Learned estimates of DFT results for known or invented materials (not first-principles results).

When Ba₃Zn₈Al₃ intermetallic [Immm, No. 71] is calculated with ML-r2SCAN meta-GGA, the ρλ along the worst axis is 32.8 ×10⁻¹⁶ Ω m².
We ran ML-r2SCAN shifted to the HSE06 gap + spin-orbit coupling on Cl₁₂ILi₂Nb₃Se₂ [P1̄, No. 2] and found that its photon energy hν at the 10 per micron onset of direct absorption is 2.40 eV.
When Hf₈Pd₂Pt intermetallic [P3̄1m, No. 162] is calculated with ML-r2SCAN meta-GGA, the imaginary part of the dielectric constant due to interband transitions at 1 eV is 40.5.
When MnO₆Zr₂ [P2₁/c, No. 14] is calculated with ML-HSE06 hybrid DFT, the predicted smallest valence-to-conduction band separation at the same k-point is 3.59 eV.
We ran ML-r2SCAN+rVV10 shifted to the HSE06 gap on C₁₁H₂₂IHgSc₂ [P2₁, No. 4] and found that its real refractive index (589 nm) is 1.85.
When yttrium scandium nitride (Y₂ScN₃) [C2/m, No. 12] is calculated with ML-r2SCAN meta-GGA, the highest LO phonon frequency at Γ is 597 cm^-1.
We ran ML-r2SCAN+U on As₂MnO₄ [P4₂/mbc, No. 135] and found that its m_e*[001] is 0.74 m0.
We ran ML-r2SCAN+U on yttrium vanadium nitride (Y₂V₂N₇) [Fd3̄m, No. 227] and found that its magnon bandwidth is 142 meV.
We ran ML-r2SCAN+rVV10 on AsCa₂CdSb [P1, No. 1] and found that its 44 component of the elastic stiffness tensor in Voigt notation is 25.4 GPa.
When HfIrAu₃ intermetallic [Cm, No. 8] is calculated with ML-r2SCAN meta-GGA, the α_s (opaque sample) is 45.6 %.
We ran ML-r2SCAN+U+rVV10 on CrCu₄O₂₄TcV₆ [P2₁, No. 4] and found that its magnetic polarization J is 0.060 T.
When LaSe₃SrTe₃Y₄ [R3̄m, No. 166] is calculated with ML-r2SCAN+rVV10, the B/G is 1.92.